Learned estimates of DFT results for materials that may not exist (not calculations):

Task: estimate the ML-r2SCAN+U result for Mn6Ga4Rh2O15 (space group P63/mmc).
Answer: bulk elastic modulus 171 GPa